Machine-learning estimates, not calculations

{"formula": "Pm3̄m MgPd (111) grown on F4̄3m GaN (110)", "xc": "ML-r2SCAN+rVV10", "remark": "this method failed a lab check: work of separation", "ideal work of separation [J m-2]": 1.93}
{"formula": "Cmcm NiB(111) on Im-3m W(110)", "xc": "ML-r2SCAN+rVV10", "ideal work of separation [J m-2]": 4.84}
{"formula": "Fm3̄m ThSe (100) grown on Fm3̄m Pt (100)", "xc": "ML-r2SCAN+rVV10", "ideal work of separation [J m-2]": 3.97}
{"formula": "Pm3̄m PbTiO₃ (100) grown on I4/mmm Sr₃Ti₂O₇ (001)", "xc": "ML-r2SCAN+rVV10", "ideal work of separation [J m-2]": 2.81}